A fitted model's guesses for known or invented materials.

1. melt-quenched amorphous lanthanum tellurium oxide (La0.51Te0.49O1.745): ML-r²SCAN+rVV10 (remark: a learned potential made the glass) density ρ 5.73 g/cm³
2. triclinic H16C12NO4 (space group #2): ML-r²SCAN+rVV10 E_form -0.32 eV atom⁻¹
3. Hf3Si2–AlGaN2(0001) interface: ML-r²SCAN with HSE06 band edges (remark: this method failed a lab check) electron barrier height 0.76 eV
4. PbS(111)/CdTe(100) heterojunction, lattice match 2: ML-r²SCAN+rVV10 with HSE06 band edges barrier height for holes going from PbS to CdTe 0.49 eV
5. amorphous Zr39B37Co24: ML-r²SCAN (remark: a learned potential made the glass) energy of formation ΔE_f -0.34 eV atom⁻¹
6. monoclinic Sr9Sb2P3O2 (space group #12): ML-r²SCAN+rVV10 predicted energy gap 0.00 eV
7. tetragonal Nb2InZn2Al2Ge2 (space group #139): ML-r²SCAN predicted energy gap 0.00 eV
8. tetragonal Pd5VSn4 (space group #123): ML-r²SCAN K_0 125 GPa
9. trigonal KCu4S4 (space group #164): ML-r²SCAN r2SCAN plasma frequency 2.73 eV
10. (0001) rhombohedral Zr24In3SnGe4 surface (space group #160): ML-r²SCAN E_vac − E_F 3.68 eV
11. R3m MoS2(0001) on P-3m1 CaMg2As2(0001): ML-r²SCAN+rVV10 with HSE06 band edges barrier height for holes going from MoS2 to CaMg2As2 -1.00 eV
12. BiBO3 (space group Cc): ML-HSE06 predicted energy gap 4.41 eV
13. bilayer CdAlGaS4: ML-r²SCAN+rVV10 (remark: this method failed a lab check) interfacial work of separation 0.278 J/m^2
14. rhombohedral ordered Mg0.75Hg0.25S (space group #160): ML-DD-r²SCANH predicted energy gap 2.96 eV
15. AlAs0.6875Sb0.3125/Si0.78125Ge0.09375Sn0.125 on Si0.15625Ge0.84375(001): ML-HSE06+SOC (remark: this method failed a lab check) barrier height for holes going from AlAs0.6875Sb0.3125 to Si0.78125Ge0.09375Sn0.125 -0.11 eV
16. Nb(110) on Li2O(110) (antifluorite structure): ML-r²SCAN+rVV10 with HSE06 band edges electron barrier height 2.59 eV
17. ZrSe3 monolayer on a Ti2CCl2 electrode: ML-r²SCAN+rVV10 with HSE06 band edges (remark: this method failed a lab check) electron barrier height 0.41 eV
18. SiN2 (space group Pa-3), Se on N's site: ML-r²SCAN with HSE06 band edges (remark: further charges may be stable) (0/−) CTL above the VBM 4.49 eV
19. CuZn3 (space group P63/mmc), (0001) surface: ML-r²SCAN E_vac − E_F 4.63 eV
20. orthorhombic BaCa2Zn2 (space group #65), Ba–Zn exchange defect, charge: 0: ML-r²SCAN defect formation energy E_form of a closely spaced antisite pair 1.80 eV
21. Cr dissolved in Ti at 800 K: ML-r²SCAN free energy change per solute atom on segregation from the bulk to grain boundaries -0.19 eV
22. β-Al1.25Ga0.75O3/β-Al1.5Ga0.5O3 on β-AlGaO3(010): an ML model of a dielectric-dependent hybrid+SOC (remark: this method failed a lab check) barrier height for electrons going from β-Al1.25Ga0.75O3 to β-Al1.5Ga0.5O3 0.19 eV
23. P21/m In6S7(001) on C2/c Nb2O5(100): ML-r²SCAN+rVV10 with HSE06 band edges barrier height for holes going from In6S7 to Nb2O5 3.34 eV
24. LuRh (space group Pm-3m): ML-r²SCAN E_form -1.02 eV atom⁻¹